Estimates for ideal, clean interfaces

Within surrogate r²SCAN+rVV10, RbLaSe2(0001) [R-3m] covered by Mg4Nb2O9(0001) [P-3c1] is found to have an interfacial work of separation of 0.65 J/m2. Within surrogate r²SCAN+rVV10, Mg2V2O7(001) [P-1] covered by NbIr(101) [P4/mmm] (remark: this method failed a lab check: work of separation) is found to have an interfacial work of separation of 1.66 J/m2. P63/mmc Be(10-11) on C2/m NbTe2(10-1) was studied in surrogate r²SCAN+rVV10, where its interfacial work of separation equals 0.8 J/m2. Within surrogate r²SCAN+rVV10, Rb2S(110) [Fm-3m] covered by AlInP2(001) [P-4m2] [zincblende (100)] is found to have an interfacial work of separation of 0.77 J/m2. Within surrogate r²SCAN+rVV10, Cmcm ScSi(001) on P63/mmc AlTi4N3(0001) is found to have an interfacial work of separation of 3.39 J/m2. Cu2CdSnS4(001) [I-42m] covered by ThGe(100) [Fm-3m] was studied in surrogate r²SCAN+rVV10 (remark: this method failed a lab check: work of separation), where its interfacial work of separation equals 1.21 J/m2. Cr(110) on CdF2(110) (fluorite structure) was studied in surrogate r²SCAN+rVV10 (remark: this method failed a lab check: a work of adhesion's change between two substrates), where its interfacial work of separation equals 2.32 J/m2. Within surrogate r²SCAN+rVV10, Ni(111)/BaSO4(100) (remark: this method failed a lab check: a work of adhesion's change between two substrates) is found to have an interfacial work of separation of 0.64 J/m2. LaCuOSe(100) [P4/nmm] covered by TaN(11-20) [P-62m] was studied in surrogate r²SCAN+rVV10 (remark: this method failed a lab check: work of separation), where its interfacial work of separation equals 0.94 J/m2. ThO2(110) [Fm-3m] covered by Ti3Al(0001) [P63/mmc] was studied in surrogate r²SCAN+rVV10 (remark: this method failed a lab check: work of separation), where its interfacial work of separation equals 1.62 J/m2. Within surrogate r²SCAN+rVV10, Na(110) on BaF2(111) (fluorite structure) (remark: this method failed a lab check: a work of adhesion's change between two substrates) is found to have an interfacial work of separation of 0.28 J/m2. Within surrogate r²SCAN+rVV10, CoAl2O4(100) [Fd-3m] covered by NaCl(110) [Fm-3m] is found to have an interfacial work of separation of 1 J/m2.